Machine-learning estimates, not calculations

| compound | symmetry | system | functional | migration barrier [eV] |
|---|---|---|---|---|
| hafnium dioxide | Pca2_1 | interstitial carbon diffusion, polar orthorhombic, 2+ charge state | ML-estimated r²SCAN | 1.41 |
| tantalum(III) nitride | P-6m2 | tantalum-vacancy-assisted migration of tantalum-site hafnium, WC-type | ML-predicted r²SCAN | 4.18 |
| TiC | Fm-3m | H migration by the vacancy mechanism, rock-salt, on C's site, paired with a vacancy of C | ML-r²SCAN | 2.78 |
| yttrium oxide fluoride | R-3m | interstitial arsenic diffusion, rhombohedral, 1- charge state | surrogate r²SCAN | 1.65 |
| gallium monoarsenide | - | interstitial aluminum diffusion, 1- charge state | estimated r²SCAN | 1.1 |
| zinc monoselenide | - | interstitial tungsten diffusion, 3+ charge state | ML-predicted r²SCAN | 1.36 |
| germanium oxide | P4_2/mnm | interstitial iron diffusion, rutile, 2+ charge state | estimated r²SCAN | 0.93 |
| zinc monoxide | - | interstitial silicon diffusion, neutral charge state | ML-predicted r²SCAN | 0.94 |
| Nb | Im-3m | In migration by the vacancy mechanism, bcc, on Nb's site, paired with a vacancy of Nb | estimated r²SCAN | 1.04 |
| germanium | - | germanium-vacancy-assisted migration of germanium-site calcium, 2- charge state | estimated r²SCAN | 1.65 |
| BAs | F-43m | Mo migration by the vacancy mechanism, zinc-blende, on B's site, paired with a vacancy of B, charge +1 | ML-predicted HSE06 | 3.92 |
| lanthanum aluminum oxide | R-3c | interstitial vanadium diffusion, rhombohedral, 3+ charge state | ML-predicted r²SCAN | 1.68 |
| beryllium monoxide | P6_3mc | oxygen-vacancy-assisted migration of oxygen-site sulfur, wurtzite, neutral charge state | ML-estimated r²SCAN | 5.14 |
| boron nitride | F-43m | nitrogen-vacancy-assisted migration of nitrogen-site chlorine, zinc-blende, 3+ charge state | ML-estimated HSE06 | 6.7 |
| scandium(III) oxide | Ia-3 | scandium-vacancy-assisted migration of scandium-site niobium, bixbyite, 1- charge state | surrogate r²SCAN | 3.35 |
| zinc telluride | - | interstitial tin diffusion, 4+ charge state | surrogate r²SCAN | 1.53 |